Estimates for ideal, clean interfaces

[ML-estimated r2SCAN+rVV10] BaF2(111) on top of RbLuS2(10-11): ideal work of separation = 0.42 J/m^2
[ML-estimated r2SCAN+rVV10] Pm-3m CoAl(100) on P63/mmc Co(10-11): ideal work of separation = 4.68 J/m^2